# Machine-learning estimates for materials that may not exist

With ML-r2SCAN meta-GGA, we obtain for Y3Au8Ge3 (C2/m) a plasma frequency of 3.61 eV.

With ML-r²SCAN with HSE06 band edges, we obtain for a hafnium interstitial (Hfᵢ) in Hf₃La₄O₄₂Ti₆W₆ (P6₃/mmc) (remark: further charges may be stable) a transition level above valence band (+1/0) of 3.92 eV.